Estimates from a network trained on simulations for possibly hypothetical materials

Task: estimate the ML-r2SCANh result for InGa7Nb8O32 (Cm).
Answer: predicted band gap 4.86 eV

Q: What does ML-r2SCAN+rVV10 give for Na6Sn2Se7 (C2/c)?
A: The predicted band gap is 1.92 eV.

Q: What does ML-DFT-r2SCAN give for Mg2TiSnO6 (P1, No. 1)?
A: The predicted band gap is 3.56 eV.

Task: estimate the ML-DFT-r2SCAN result for ordered HgSe0.5S0.5 (P4/mmm, No. 123).
Answer: predicted band gap 0.00 eV